A fitted model's guesses for known or invented materials.

* MnLi4Cl6F in I-4m2: ML-r2SCAN+U and HSE06 static k value 9.2
* BiAgO2 in Cc: ML-DFT (r2SCAN) static k value 19.5
* CaGe2As2 in P-3m1: ML-DFT (r2SCAN) static k value 17.3
* Be3(AsO4)2·2H2O in C2/c: ML-DFT (r2SCAN) static k value 5.63
* AsVO4 in I41/amd: ML-DFT (r2SCAN) static k value 18.1
* TlInCl4 in P21/c: ML-r2SCAN and r2SCAN+rVV10 static k value 11.2
* Au2BaGeS4 in I222: ML-r2SCAN and r2SCAN+rVV10 static k value 11.6
* Sn4NiBa3F16 in Cm: ML-r2SCAN+U and HSE06 static k value 15.8
* GeSiS3 in C2/m: ML-r2SCAN and r2SCAN+rVV10 static k value 9.1
* In2Er2Ac2SiO11 in P63mc: ML-DFT (r2SCAN) static k value 15.0
* Mn3SeO2 in Fm-3m: ML-DFT (r2SCAN) static k value 26.9
* Mo2Cr3NbO12 in P21: ML-r2SCAN+U, with HSE06's ε∞ static k value 22.9
* ZnPb2Ge2O7 in C2/c: ML-DFT (r2SCAN) static k value 18.9
* ScKSiS4 in P21: ML-DFT (r2SCAN) static k value 10.0
* BeK4As2 in R-3m: ML-r2SCAN and r2SCAN+rVV10 static k value 7.6
* HfNi2F8 in C2/m: ML-r2SCAN and HSE06 static k value 6.31
* Ce3La2O9 in I-4m2: ML-hybrid DFT (HSE06) static k value 29.2
* LiDyV4O12 in C2/c: ML-DFT (r2SCAN) static k value 9.8
* Sn2TlKCl6 in P-31c: ML-r2SCAN+rVV10 static k value 14.3
* monoclinic YbO2H: ML-r2SCAN and HSE06 static k value 14.3
* In2Cd13Se16 in I-42m: ML-DFT (r2SCAN) static k value 10.3
* Ag5H2I3 in I-43m: ML-DFT (r2SCAN) static k value 11.6
* VNi2O4 in I41/amd: ML-PBEsol+U static k value 12.8
* TcPuBa2O6 in Fm-3m: ML-r2SCAN+U and HSE06 static k value 23.7